Approximate values: calculated results with some random noise added.

Checked the approximate r2SCAN meta-GGA impurity-vacancy binding energy (positive for attraction) for v_Au-mediated Pt_Au diffusion in Au and got about -0.08 eV.
Turning to v_La-mediated Zr_La diffusion in La2O3 (P-3m1, hexagonal, q = -2), the approximate r2SCAN meta-GGA upper bound to the energy barrier for migration in three dimensions amounts to 2.6 eV.
The approximate HSE06 hybrid DFT number for the binding energy (positive means attraction) for neutral pair from neutral constituents of B on Si's site next to La on Hf's site in HfSiO4 (I41/amd) is 1.37 eV.
Applied to the W0.25Mo0.75S2/molybdenum ditelluride vdW heterojunction (remark: this method failed a lab check: barrier for holes), approximate r2SCAN+rVV10 with HSE06 band edges gives the valence band offset (bottom layer relative to the top layer) as about 0.83 eV.
The approximate r2SCAN+rVV10 with HSE06 band edges data give the conduction band offset (top layer relative to the bottom layer) for the W0.75Mo0.25S2/PtTeS vdW heterojunction as 1.16 eV.
Evaluating the E(0/-) - E_VBM for a Sc_Hf-Ta_Hf pair in polar orthorhombic HfO2 (Pca21) with approximate PBE0 gives 5.40 eV.
The entry for S migration by the interstitial mechanism in InGaAs2 (P-4m2, ordered zinc-blende, charge 0) records the approximate r2SCAN meta-GGA (0 0 1) in-plane migration barrier as about 0.84 eV.
[approximate r2SCAN (VASP, on a learned potential's structure, cutoff ev: 450, mesh ang: 32, semicore: True)] The segregation energy per point defect for a Σ13(134) grain boundary in molybdenum with oxygen segregated to interstitial site 1 is about -2.49 eV.
The approximate HSE06 hybrid DFT value of the E(4-/5-) - E_VBM for Ta on Hf's site next to Y on Hf's site in HfO2 (Pca21) (remark: some electrons of Ta_Hf–Y_Hf(-4) may be the host's own; some electrons of Ta_Hf–Y_Hf(-5) may be the host's own; Ta_Hf–Y_Hf(-5) may not be converged) is about 5.32 eV.
For the E(-/2-) - E_VBM for a N_C-v_C pair in diamond (C), the approximate HSE06 hybrid DFT value is 4.64 eV.
